- Si (111)–PtZn interface: ML-r²SCAN with HSE06 band edges (remark: this method failed a lab check) hole barrier 0.46 eV
- GeRuON2 (space group P2_1, monoclinic): ML-r2SCAN Debye temperature of the mean phonon frequency 844 K
- Sr4ZnAl (space group P4/mmm, tetragonal): ML-r2SCAN lowest plasmon 9.1 eV
- SrMgPtGe2 (space group I-4m2, tetragonal): ML-r2SCAN resistivity times mean free path along best axis 17.3 ×10⁻¹⁶ Ω m²